# Values estimated by a neural network for materials that may not exist

At the ML-r2SCAN level, ordered Pd$_2$In$_{0.5}$Ga$_{2.5}$ (P4/mmm) shows an elastic constant (C11) of 144 GPa.